{"formula": "Mg6AsP2N", "sg": "P21/c, #14", "xc": "ML-HSE06", "estimated minimum direct band gap [eV]": 2.17}
{"formula": "LiH2SeI", "sg": "Pmma, #51", "xc": "ML-HSE06", "estimated minimum direct band gap [eV]": 4.41}
{"formula": "In(IO3)(TeO4)", "sg": "P1, #1", "xc": "ML-r2SCAN", "estimated minimum direct band gap [eV]": 3.42}
{"formula": "Rb3Bi2Cl6F3", "sg": "P-3m1, #164", "xc": "ML-r2SCAN+rVV10", "estimated minimum direct band gap [eV]": 3.74}
{"formula": "Ga4SnSe7", "sg": "Pmn21, #31", "xc": "ML-HSE06", "estimated minimum direct band gap [eV]": 2.76}
{"formula": "BeFeTe2", "sg": "P-4m2, #115", "xc": "ML-r2SCAN+rVV10", "estimated minimum direct band gap [eV]": 0.86}
{"formula": "K3Y2AcSe6", "sg": "C2/m, #12", "xc": "ML-HSE06", "estimated minimum direct band gap [eV]": 3.40}
{"formula": "Ga3CrO6", "sg": "R-3, #148", "xc": "ML-r2SCAN+U", "estimated minimum direct band gap [eV]": 3.35}
{"formula": "Cd3IrO6", "sg": "R-3c", "xc": "ML-r2SCAN", "estimated minimum direct band gap [eV]": 0.61}
{"formula": "Ag3AlHfO5", "sg": "Pc", "xc": "ML-r2SCAN", "estimated minimum direct band gap [eV]": 1.20}
{"formula": "K10Zn4Ge4S17", "sg": "P-4b2, #117", "xc": "ML-HSE06", "estimated minimum direct band gap [eV]": 3.44}
{"formula": "Zn2SeS", "sg": "R3m, #160", "xc": "ML-r2SCAN+rVV10", "estimated minimum direct band gap [eV]": 2.02}
{"formula": "Nd2TiRuO6", "sg": "C2/c, #15", "xc": "ML-HSE06", "remark": "4f levels left out", "estimated minimum direct band gap [eV]": 2.49}
{"formula": "C28H26CuN4O10", "sg": "P-1, #2", "xc": "ML-r2SCAN+rVV10", "estimated minimum direct band gap [eV]": 1.79}
{"formula": "Sr2CdGe3Mo3O15", "sg": "C2/m", "xc": "ML-GW (G₀W₀@r2SCAN)", "estimated minimum direct band gap [eV]": 1.56}
{"formula": "LiSr2NSe", "sg": "P4/mmm, #123", "xc": "ML-r2SCAN", "estimated minimum direct band gap [eV]": 0.68}